Surrogate-model predictions

With estimated HSE06, we obtain for the Cl_i defect paired with one Mn atom in an interstitial position at nearest-neighbour distance in β-Ga2O3 (remark: shallow levels aren't counted) a position of the +1/0 level above the VBM of 3.3 eV.
With ML-HSE06, we obtain for a complex of Ta substituting for Si and substitutional Zn on the Zr sublattice in zircon-type ZrSiO4 (remark: shallow levels aren't counted) a 0/-1 ionization level above the VBM of 0.91 eV.
Calculations on the Ga_Ge substitutional defect and the Hf-on-Ge substitution side by side in rutile GeO2 in P42/mnm with ML-HSE06 (remark: shallow levels aren't counted) yield an energy of the 0/-1 transition above the valence band top of 0.3 eV.
With ML-estimated HSE06, we obtain for one Y atom in place of a host Zn atom directly beside one P atom in place of a host O atom in crystalline InGaZnO4, with Ga and Zn ordered in rows (remark: shallow levels aren't counted) a +1/0 thermodynamic level (from VBM) of 1.75 eV.
With ML-HSE06, we obtain for Ba on Si's site next to interstitial Cu in α-quartz SiO2 (remark: shallow levels aren't counted) a transition level for +1/0 relative to the VBM of 2.41 eV.
Calculations on a nearest-neighbor pair of a vacancy on the Ge site and a Pd atom occupying a Ge site in SiGe, ordered as zinc blende (the real alloy is random) with ML-estimated HSE06 (remark: shallow levels aren't counted) yield a ε(-1/-2) − E_V of 0.68 eV.
With estimated HSE06, we obtain for the P_O-Ni_i pair in bixbyite In2O3 (remark: shallow levels aren't counted) a (+5/+3) level measured from the valence band maximum of 1.12 eV.
Calculations on Si on C's site next to interstitial C in C in Fd-3m with ML-estimated HSE06 (remark: shallow levels aren't counted) yield a 0/-1 ionization level above the VBM of 3.33 eV.
Calculations on Ti occupying one Ga site and Fe occupying one Ga site on neighbouring sites in zinc-blende GaAs with ML-predicted HSE06 (remark: shallow levels aren't counted) yield a transition level above valence band (+1/0) of 0.19 eV.
Calculations on Ag on Zn's site next to Sn on Zn's site in zinc-blende ZnTe with ML-predicted HSE06 (remark: shallow levels aren't counted) yield a +1/-1 charge-state transition energy above the VBM of 1.24 eV.
With ML-estimated HSE06, we obtain for a complex of a single Sc atom replacing Si and Y on the Hf sublattice at nearest-neighbour separation in HfSiO4 in I41/amd (remark: shallow levels aren't counted) a thermodynamic +1/0 level above the valence band of 0.33 eV.
Calculations on the La-on-Mo substitution with B substituting for Mo as its nearest neighbour in 2H-MoS2 with ML-predicted HSE06 (remark: shallow levels aren't counted) yield a transition level above valence band (-1/-2) of 0.81 eV.
Calculations on an Al_Si substitution next to substitutional gold on the silicon sublattice in 3C-SiC in F-43m with ML-predicted HSE06 (remark: shallow levels aren't counted) yield a transition level above valence band (-1/-2) of 1.22 eV.
Calculations on Re replacing a Hf atom next to the O vacancy in monoclinic HfO2 with ML-predicted HSE06 (remark: shallow levels aren't counted) yield a +3/+2 thermodynamic level (from VBM) of 3.02 eV.
With surrogate HSE06, we obtain for As on B's site next to F on N's site in cubic BN (remark: shallow levels aren't counted) a position of the -1/-2 level above the VBM of 5.46 eV.
With surrogate HSE06, we obtain for K replacing an Al atom next to Mo replacing an Al atom in alpha-Al2O3 (remark: shallow levels aren't counted) a position of the +1/0 level above the VBM of 2.32 eV.
Calculations on the Lu_Ga-Ni_i complex in CuAu-type InGaAs2 (an ordered alloy) with surrogate HSE06 (remark: shallow levels aren't counted) yield a +2/+1 level relative to the VBM of 0.04 eV.
With surrogate HSE06, we obtain for Na on Ca's site next to interstitial Ni in fluorite CaF2 (remark: shallow levels aren't counted) a transition level for +1/0 relative to the VBM of 4.03 eV.
With ML-estimated HSE06, we obtain for Li replacing a La atom next to a Ti atom occupying a La site in hexagonal La2O3 in P-3m1 (remark: shallow levels aren't counted) a thermodynamic charge transition level (+1/-1) from the valence band of 1.28 eV.
With ML-predicted HSE06, we obtain for a complex of K substituting for Si and a vacancy on the N site in sinoite (Si2N2O) (remark: shallow levels aren't counted) a ε(+2/0) above the valence band maximum of 1.1 eV.
With ML-predicted HSE06, we obtain for a single H interstitial with an extra N atom between lattice sites as its nearest neighbour in cubic Y2O3 (remark: shallow levels aren't counted) a ε(0/-1) above the valence band maximum of 3.58 eV.
Calculations on Fe on Ga's site next to interstitial Mn in wurtzite GaN with ML-estimated HSE06 (remark: shallow levels aren't counted) yield a 0/-1 ionization level above the VBM of 2.96 eV.
Calculations on a Cl atom at an interstitial site beside a C interstitial in rutile SnO2 with estimated HSE06 (remark: shallow levels aren't counted) yield a +3/+1 charge-state transition energy above the VBM of 1.95 eV.
Calculations on Fe at an interstitial site immediately neighbouring one Fe atom in an interstitial position in diamond cubic Si in Fd-3m with ML-predicted HSE06 (remark: shallow levels aren't counted) yield an energy of the +2/+1 transition above the valence band top of 0.39 eV.